Estimated by a model fitted to DFT

With ML-predicted r2SCAN+rVV10, we obtain for fcc rhodium(111) on η′-Cu6Sn5(100) a work of separation W_sep of 3.36 J m-2.